Properties predicted by machine learning (not simulated directly):

[an ML model of the study of adsorption in HSE06 (starting from r2SCAN's structures)] Ga₆AlLa (P4/mmm, tetragonal), (001) facet: HSE06 adsorption energy of O = -0.52 eV
[an ML model of the study of adsorption in HSE06 (starting from r2SCAN's structures)] VH3O4 (Pbcn), (010) surface: ΔE_ads(CO) at the HSE06 level = -0.01 eV
[ML-RPBE] Pt₁₂Ca₂N₇ (P6̄, hexagonal), (112̄0) facet: DFT-RPBE adsorption energy E_ads of H = -0.65 eV
[ML-RPBE] Fe₇SiGe₂Pt₄ (Cmmm, orthorhombic), (010) facet: DFT-RPBE adsorption energy E_ads of H = -0.11 eV
[ML-RPBE] Zn₃BeSc₁₂N₄ (P4/mmm, tetragonal), (103) facet: DFT-RPBE adsorption energy E_ads of H = -1.00 eV
[ML-RPBE] Y₅As₄Se (Immm, orthorhombic), (010) facet: DFT-RPBE adsorption energy E_ads of N = 0.86 eV
[ML-RPBE] SrCoPt4AuSn (Pmmn), (001) surface: DFT-RPBE adsorption energy E_ads of C = 3.11 eV
[an ML model of the study of adsorption in HSE06 (starting from r2SCAN's structures)] Sr6Zn2N (P21/c), (110) surface: ΔE_ads(CO) at the HSE06 level = -1.20 eV
[ML-RPBE] Ge5S2 (Cmcm), (010) surface: DFT-RPBE adsorption energy E_ads of N = 1.56 eV
[ML-RPBE] CdAlGaS4 (I-4), (100) surface: DFT-RPBE adsorption energy E_ads of N = 1.79 eV
[an ML model of the study of adsorption in HSE06 (starting from r2SCAN's structures)] RhIrSb6 (I-42d), (103) surface: HSE06 adsorption energy of H = -0.46 eV
[an ML model of the study of adsorption in HSE06 (starting from r2SCAN's structures)] CuPdLa₂Ge₂ (P6̄m2, hexagonal), (202̄3) facet: ΔE_ads(CO) at the HSE06 level = -1.40 eV
[ML-RPBE] Al₄PrC₃N (C2/m, monoclinic), (201) facet: DFT-RPBE adsorption energy E_ads of C = 2.86 eV
[ML-RPBE] Ru₅Pd₁₀Al₃Se₆ (C222₁, orthorhombic), (100) facet: DFT-RPBE adsorption energy E_ads of O = 1.37 eV
[an ML model of the study of adsorption in HSE06+D4 (starting from r2SCAN+rVV10's structures)] Ta₂Se₅ (C2/c, monoclinic), (111) facet: energy of adsorption of oxygen from D4-corrected HSE06 = 0.94 eV
[ML-RPBE] MgTiN₂ (P4/mmm, tetragonal), (103) facet: ΔE_OH* (RPBE) = 0.20 eV
[ML-r2SCAN] SrCoSc2S6 (C2/m), (10-2) surface: adsorption energy E_ads of H at the r2SCAN level = -0.74 eV
[an ML model of the study of adsorption in HSE06 (starting from r2SCAN's structures)] PbTaNaO (P2₁/c, monoclinic), (102̄) facet: HSE06 adsorption energy of S = -1.65 eV
[an ML model of the study of adsorption in HSE06+D4 (starting from r2SCAN's structures)] Ni2TaGa (Fm-3m), (100) surface: E_ads of CO (HSE06+D4) = -2.52 eV
[ML-RPBE] MoTaO (Cmc2₁, orthorhombic), (110) facet: DFT-RPBE adsorption energy E_ads of O = -1.80 eV
[ML-RPBE] CrMo₃W₄ (P4/mmm, tetragonal), (102) facet: DFT-RPBE adsorption energy E_ads of H = -0.70 eV
[an ML model of the study of adsorption in HSE06 (starting from r2SCAN+rVV10's structures)] NiPt₂Ti₂ (I4/mmm, tetragonal), (001) facet: HSE06 adsorption energy of O = -0.24 eV
[ML-RPBE] Ga₆Ni₂₀Ca₃ (Fm3̄m, cubic), (111) facet: DFT-RPBE adsorption energy E_ads of H = -0.69 eV
[ML-RPBE] NbTaScZrC₄ (Amm2, orthorhombic), (013) facet: DFT-RPBE adsorption energy E_ads of O = -0.04 eV
[ML-RPBE] InCdPt₅ (P4/mmm, tetragonal), (001) facet: DFT-RPBE adsorption energy E_ads of C = 2.36 eV
[ML-RPBE] Ni4PdFe (Cm), (20-1) surface: ΔE_CH₃* (RPBE) = 0.73 eV
[ML-BEEF-vdW, on RPBE's structures] GaMgDy (P6̄2m, hexagonal), (112̄1) facet: CO adsorption energy (BEEF-vdW) = -1.46 eV
[ML-r2SCAN] Ni₇Co₁₆GaIn₂ (P222₁, orthorhombic), (021) facet: CO adsorption energy (r2SCAN) = -1.88 eV
[an ML model of the study of adsorption in HSE06 (starting from r2SCAN+rVV10's structures)] Ca2MgSnTe4 (R-3m), (01-18) surface: HSE06 adsorption energy of S = 0.18 eV
[an ML model of the study of adsorption in HSE06 (starting from r2SCAN's structures)] VIn₄Mg₁₃O₁₈ (P4/nmm, tetragonal), (001) facet: HSE06 adsorption energy of O = 1.45 eV
[ML-BEEF-vdW, on RPBE's structures] Ti₄SrO₈ (P1̄, triclinic), (101̄) facet: CO adsorption energy (BEEF-vdW) = -0.52 eV
[ML-RPBE] Ni₂TlSbO₆ (C2/m, monoclinic), (313̄) facet: DFT-RPBE adsorption energy E_ads of N = 2.23 eV